Approximate values: calculated results with some random noise added.

Note on a Σ7(123) grain boundary in Mo with C in hole 1: GB segregation energy E_seg per defect with approximate LDA (VASP, on a learned potential's structure) is -1.7 eV.
The approximate HSE functional places the metastable trap depth E_c − E_t (2+/3+) for a sulfur–zinc defect pair (SO–ZnGa) in monoclinic Ga2O3 at 1.46 eV.
The value we adopt for the approximate r²SCAN with HSE06 band edges p-type Schottky barrier of a CoSn2 contact to β-Ga2O3(001) (remark: this method failed its lab check) is about 4.41 eV.
Checked the approximate r²SCAN energy of the highest saddle point for an impurity jump for migration of the P(As)–V(As) pair in GaAs (F-43m, no. 216, zinc-blende, singly negative) and got about 1.94 eV.
For a beryllium–oxygen defect pair (BeGa–ON) in wurtzite GaN (P63mc, no. 186), the binding energy E_b for n-type limit, E_F = E_c (positive = bound) at the approximate HSE level of theory is about 0.6 eV.
Within approximate HSE, the E_m (3D) for migration of the chlorine interstitial in InP (F-43m, no. 216, zinc-blende, singly positive) comes to 1.4 eV.
The binding energy E_b for neutral pair from neutral constituents (positive = bound) that approximate HSE assigns to C on Si's site next to Ge on Si's site in α-quartz SiO2 (P3221) is about 0.3 eV.
Within the approximate r²SCAN approximation, the segregation energy from bulk Si for Ga_Ge or Ga_Si at the Ge/Si(001) interface (incorporated dose: 0.84x10^14 at/cm2) takes the value -0.5 eV.
The approximate HSE functional places the CBM of Si0.75Ge0.25 relative to Si for the Si0.75Ge0.25/Si(110) heterointerface (remark: the alloy is an ordered stand-in) at -0.12 eV.
The table lists the approximate r²SCAN barrier to migration in the [0 0 1] direction for migration of the palladium interstitial in HfO2 (Pca21, no. 29, polar orthorhombic, doubly positive) as 1.9 eV.
